# Values estimated by a neural network for possibly hypothetical materials

1. CaAg4Sb2 (space group R-3m): ML-r2SCAN meta-GGA C12 59 GPa
2. Sr2LaBiO6 (space group P21/c): ML-r2SCAN meta-GGA C12 98 GPa
3. Mn3B4(N2H4)2(OH)2S8 (space group P-1): ML-r²SCAN+rVV10 C12 20 GPa
4. Ca6In3Al (space group P21/m): ML-r2SCAN meta-GGA C12 20 GPa
5. Y6As5Te (space group C2/m): ML-r²SCAN+rVV10 C12 38 GPa
6. NH4Zn(HSO4)(H2SO4) (space group P21/c): ML-r²SCAN+rVV10 C12 26 GPa
7. Sr4La4Sc2Ni2O15 (space group P-4): ML-r²SCAN+U C12 83 GPa
8. ZnUO4 (space group R-3m): ML-r2SCAN meta-GGA C12 136 GPa
9. Ni5Ag4In (space group P4/mmm): ML-r2SCAN meta-GGA C12 109 GPa
10. Ba2AuRh7 (space group P4mm): ML-r2SCAN meta-GGA C12 86 GPa
11. ZrTi2SeS2 (space group P4): ML-r2SCAN meta-GGA C12 82 GPa
12. ScIrPtZn (space group F-43m): ML-r2SCAN meta-GGA C12 173 GPa
13. Mg2PdZn (space group P21/m): ML-r2SCAN meta-GGA C12 59 GPa
14. C16H26B2N2O8 (space group P1): ML-r²SCAN+rVV10 C12 13 GPa
15. Y24Ga14Co2Cu3Sn21 (space group Pmn21): ML-r2SCAN meta-GGA C12 48 GPa
16. V6Zn2CuPd18Pt6 (space group Cm): ML-r2SCAN meta-GGA C12 159 GPa
17. NaZrGa2Ir3Pd7 (space group I4/mmm): ML-r2SCAN meta-GGA C12 134 GPa
18. Se8Zn (space group I4/mmm): ML-r2SCAN meta-GGA C12 13 GPa
19. Al14Ga2Pd7RhAu48 (space group C2/m): ML-r2SCAN meta-GGA C12 128 GPa
20. CaSrIr4 (space group P4/nmm): ML-r2SCAN meta-GGA C12 115 GPa
21. WRuRhPt (space group Pmmm): ML-r2SCAN meta-GGA C12 238 GPa
22. Ca2LaAu6 (space group P6/mmm): ML-r2SCAN meta-GGA C12 88 GPa
23. Ta2Ti3Mn2Pd3Pt (space group C222): ML-r2SCAN meta-GGA C12 129 GPa
24. Ag2Zn3Al (space group C2/c): ML-r2SCAN meta-GGA C12 78 GPa
25. Mn2Ir2Au2Al (space group I4/mmm): ML-r2SCAN meta-GGA C12 137 GPa
26. Fe9AlMg2 (space group P4/mmm): ML-r2SCAN meta-GGA C12 128 GPa
27. Zr12In3GaN8 (space group C2/m): ML-r2SCAN meta-GGA C12 89 GPa
28. Ti18Mo6N23 (space group Pmmm): ML-r2SCAN meta-GGA C12 168 GPa
29. Y6O5 (space group P222): ML-r2SCAN meta-GGA C12 69 GPa
30. MnCd4Se5 (space group R3m): ML-r²SCAN+rVV10 and r²SCAN C12 44 GPa
31. Ca2Mg2Mn4ZnO18 (space group I4/mmm): ML-r2SCAN meta-GGA C12 69 GPa
32. MoFeRhAl (space group F-43m): ML-r2SCAN meta-GGA C12 183 GPa